Machine-learning estimates, not calculations

When vacancy-assisted diffusion of substitutional phosphorus on niobium sites in bcc Nb is calculated with ML-predicted DFT (r2SCAN), the migration barrier is 1.14 eV.
We ran surrogate DFT (r2SCAN) on vacancy-assisted diffusion of substitutional arsenic on oxygen sites in bixbyite Y2O3 (1+ charge state) and found that its migration barrier is 2.11 eV.
When migration of the vanadium interstitial in polar orthorhombic HfO2 (3+ charge state) is calculated with ML-predicted DFT (r2SCAN), the migration barrier is 2.54 eV.
We ran surrogate DFT (r2SCAN) on vacancy-assisted diffusion of substitutional tungsten on aluminum sites in corundum Al2O3 (2- charge state) and found that its migration barrier is 2.94 eV.
When vacancy-assisted diffusion of substitutional beryllium on boron sites in zincblende BAs (2+ charge state) is calculated with surrogate hybrid DFT (HSE06), the migration barrier is 3.12 eV.
We ran ML-DFT (r2SCAN) on C migration by the vacancy mechanism in Sc2O3 [Ia-3] (bixbyite, on O's site, paired with a vacancy of O, charge -2) and found that its migration barrier is 2.91 eV.
We ran ML-estimated DFT (r2SCAN) on migration of the tantalum interstitial in diamond-cubic Ge (2+ charge state) and found that its migration barrier is 1.76 eV.
When Ru migration by the interstitial mechanism in ZrO2 [P21/c] (monoclinic, charge +2) is calculated with ML-DFT (r2SCAN), the migration barrier is 3.32 eV.
When migration of the chromium interstitial in diamond-cubic Si (neutral charge state) is calculated with ML-estimated hybrid DFT (HSE06), the migration barrier is 0.95 eV.
We ran estimated DFT (r2SCAN) on vacancy-assisted diffusion of substitutional phosphorus on titanium sites in hcp Ti and found that its migration barrier is 1.06 eV.
We ran surrogate hybrid DFT (HSE06) on migration of the palladium interstitial in rutile SnO2 (1+ charge state) and found that its migration barrier is 0.33 eV.
When vacancy-assisted diffusion of substitutional strontium on carbon sites in diamond-cubic C (2+ charge state) is calculated with surrogate hybrid DFT (HSE06), the migration barrier is 8.53 eV.
When migration of the indium interstitial in rutile GeO2 (3+ charge state) is calculated with estimated DFT (r2SCAN), the migration barrier is 0.64 eV.
We ran ML-estimated DFT (r2SCAN) on vacancy-assisted diffusion of substitutional zinc on nitrogen sites in rocksalt TiN and found that its migration barrier is 3.5 eV.
When N migration by the interstitial mechanism in SiC [P63mc] (4H, charge -3) is calculated with estimated hybrid DFT (HSE06), the migration barrier is 2.62 eV.
When migration of the cobalt interstitial in zincblende ZnSe (1+ charge state) is calculated with ML-estimated DFT (r2SCAN), the migration barrier is 0.43 eV.
When vacancy-assisted diffusion of substitutional tungsten on cadmium sites in zincblende CdTe (2- charge state) is calculated with ML-hybrid DFT (HSE06), the migration barrier is 1.66 eV.
When migration of the arsenic interstitial in rhombohedral AlLaO3 (1- charge state) is calculated with ML-estimated hybrid DFT (HSE06), the migration barrier is 0.96 eV.
We ran ML-estimated DFT (r2SCAN) on vacancy-assisted diffusion of substitutional iron on beryllium sites in wurtzite BeO (4- charge state) and found that its migration barrier is 1.95 eV.
We ran ML-hybrid DFT (HSE06) on vacancy-assisted diffusion of substitutional rhenium on lanthanum sites in hexagonal La2O3 (1- charge state) and found that its migration barrier is 2.37 eV.
When Lu migration by the vacancy mechanism in TaN [P-6m2] (WC-type, on N's site, paired with a vacancy of N) is calculated with ML-predicted DFT (r2SCAN), the migration barrier is 4.59 eV.
We ran ML-estimated DFT (r2SCAN) on migration of the indium interstitial in garnet Al5Y3O12 (1+ charge state) and found that its migration barrier is 0.82 eV.
We ran estimated DFT (r2SCAN) on Pt migration by the vacancy mechanism in CoSi2 [Fm-3m] (fluorite-type, on Si's site, paired with a vacancy of Si) and found that its migration barrier is 2.03 eV.
When Ta migration by the vacancy mechanism in Ga2O3 [C2/m] (β-phase, on Ga's site, paired with a vacancy of Ga, charge -2) is calculated with ML-estimated DFT (r2SCAN), the migration barrier is 2.52 eV.